{"formula": "Cs3CaZn2F9", "sg": "P-3m1, No. 164", "xc": "ML-r²SCAN", "CBM effective mass [mₑ]": 0.49}
{"formula": "Li(C4H3N2Cl)2(SCN)2", "sg": "P-1, No. 2", "xc": "ML-r²SCAN+rVV10", "CBM effective mass [mₑ]": 5.0}
{"formula": "CsNaSe", "sg": "P4/nmm, No. 129", "xc": "ML-r²SCAN+rVV10", "CBM effective mass [mₑ]": 0.28}
{"formula": "GdScAl2O6", "sg": "Pmc21, No. 26", "xc": "ML-r²SCAN+rVV10", "CBM effective mass [mₑ]": 10.2}